| Formula | Space group | Method | Estimated E_gap [eV] |
|---|---|---|---|
| Al1 Ga2 Li1 Sb2 Te2 | P-42_1m | ML-HSE06 hybrid DFT | 1.36 |
| Ir4 Mg1 Si1 | F-43m | ML-HSE06 hybrid DFT | 0.00 |